Machine-learning estimates, not calculations

At the ML-predicted r²SCAN+rVV10 level, titanium disilicide (010) (Fddd)/LaZn(110) (Pm-3m) shows a work of separation of 2.4 J m⁻².
According to ML-predicted r²SCAN+rVV10, SrTl(110) (Pm-3m)/molybdenum phosphide (10-10) (P-6m2) has a work of separation of 2.2 J m⁻².
At the ML-predicted r²SCAN+rVV10 level, zirconium triselenide (101) (P21/m)/lanthanum gallate (100) (Pnma) shows a work of separation of 0.6 J m⁻².
According to ML-predicted r²SCAN+rVV10, yttrium fluoride (010) (Pnma)/ZrCoBi(110) (F-43m) has a work of separation of 0.7 J m⁻².
According to ML-predicted r²SCAN+rVV10, YPt2(111) (Fd-3m)/tristrontium silicate (110) (P4/ncc) (remark: this method failed a lab check: work of separation) has a work of separation of 2 J m⁻².
According to ML-predicted r²SCAN+rVV10, lanthanum(111) on calcium tungstate (112) (remark: this method failed a lab check: a work of adhesion's change between two substrates) has a work of separation of 1.2 J m⁻².
According to ML-predicted r²SCAN+rVV10, iridium(111) (Fm-3m)/beryllium oxide (11-20) (P63mc) (remark: this method failed a lab check: work of separation) has a work of separation of 0.9 J m⁻².
According to ML-predicted r²SCAN+rVV10, lithium(110) (Im-3m)/tin telluride (100) (Fm-3m) (remark: this method failed a lab check: work of separation) has a work of separation of 1.3 J m⁻².
According to ML-predicted r²SCAN+rVV10, tin(100) on B-terminated dimolybdenum boride (001) (remark: this method has passed no lab check, and failed one on pairs that react) has a work of separation of 1.9 J m⁻².
According to ML-predicted r²SCAN+rVV10, zirconium carbide (100) (Fm-3m)/iridium trifluoride (10-14) (R-3c) (remark: this method failed a lab check: work of separation) has a work of separation of 2.7 J m⁻².
According to ML-predicted r²SCAN+rVV10, molybdenum ditelluride (001) (P21/m)/SrMg(100) (Pm-3m) has a work of separation of 1.2 J m⁻².
At the ML-predicted r²SCAN+rVV10 level, Cr3C(010) (Pnma)/carbon(111) (Fd-3m) (remark: this method failed a lab check: work of separation) shows a work of separation of 6.9 J m⁻².
At the ML-predicted r²SCAN+rVV10 level, aluminum(100) (Fm-3m)/RbLuO2(0001) (R-3m) (remark: this method failed a lab check: work of separation) shows a work of separation of 0.4 J m⁻².
According to ML-predicted r²SCAN+rVV10, hafnium diboride (0001) (P6/mmm)/arsenic trisulfide (010) (P21/c) (remark: this method failed a lab check: work of separation) has a work of separation of 3.7 J m⁻².
At the ML-predicted r²SCAN+rVV10 level, Ti3AlN(100) (Pm-3m)/YGe(010) (Cmcm) shows a work of separation of 3.7 J m⁻².
At the ML-predicted r²SCAN+rVV10 level, praseodymium dihydride (110) (Fm-3m)/molybdenum trioxide (100) (Pnma) (remark: this method failed a lab check: work of separation) shows a work of separation of 2.3 J m⁻².
At the ML-predicted r²SCAN+rVV10 level, platinum diselenide (0001) (P-3m1)/carbon(0001) (P63/mmc) shows a work of separation of 0.3 J m⁻².
At the ML-predicted r²SCAN+rVV10 level, sodium phosphide (10-10) (P63/mmc)/CsS(010) (Immm) shows a work of separation of 0.3 J m⁻².
According to ML-predicted r²SCAN+rVV10, protactinium(101) (I4/mmm)/Mo2GaC(10-12) (P63/mmc) has a work of separation of 4.4 J m⁻².
According to ML-predicted r²SCAN+rVV10, SrMg(100) (Pm-3m)/Y6WO12(11-20) (R-3) (remark: this method failed a lab check: work of separation) has a work of separation of 1.5 J m⁻².
According to ML-predicted r²SCAN+rVV10, sodium yttrium sulfide (0001) (R-3m)/BaCu2S2(100) (Pnma) has a work of separation of 1.1 J m⁻².
At the ML-predicted r²SCAN+rVV10 level, P63/m Nb3S4(10-10) on I4/mmm Ca4Sb2O(001) (remark: this method failed a lab check: work of separation) shows a work of separation of 1.2 J m⁻².
At the ML-predicted r²SCAN+rVV10 level, Li(110) on CaTiO3(100) (orthorhombic perovskite structure) (remark: this method failed a lab check: a work of adhesion's change between two substrates) shows a work of separation of 1.4 J m⁻².
According to ML-predicted r²SCAN+rVV10, VRh3(100) (Pm-3m)/hafnium trisulfide (001) (P21/m) (remark: this method failed a lab check: work of separation) has a work of separation of 2.4 J m⁻².
According to ML-predicted r²SCAN+rVV10, zirconium disilicide (001) (Cmcm)/dititanium nitride (110) (P42/mnm) has a work of separation of 3.9 J m⁻².
According to ML-predicted r²SCAN+rVV10, Pm-3n Mo3Si(100) on Pnma Ca2Si(001) (remark: this method failed a lab check: work of separation) has a work of separation of 2.3 J m⁻².
At the ML-predicted r²SCAN+rVV10 level, Pnma Cr3C(010) on P63/mmc WB2(0001) shows a work of separation of 6.7 J m⁻².
At the ML-predicted r²SCAN+rVV10 level, thulium(10-10) (P63/mmc)/Nb6C5(11-1) (C2/m) shows a work of separation of 3.8 J m⁻².
According to ML-predicted r²SCAN+rVV10, lanthanum aluminate (01-12) (R-3c)/cesium hexachlorostannate (100) (Fm-3m) has a work of separation of 0.4 J m⁻².
According to ML-predicted r²SCAN+rVV10, antimony(0001) (R-3m)/zinc aluminate (111) (Fd-3m) (remark: this method failed a lab check: work of separation) has a work of separation of 1.2 J m⁻².
At the ML-predicted r²SCAN+rVV10 level, Ru2B3(10-12) (P63/mmc)/rubidium fluoride (100) (Fm-3m) (remark: this method failed a lab check: work of separation) shows a work of separation of 0.5 J m⁻².
According to ML-predicted r²SCAN+rVV10, iron rhodium (110) (Pm-3m)/cobalt disilicide (111) (Fm-3m) has a work of separation of 3.6 J m⁻².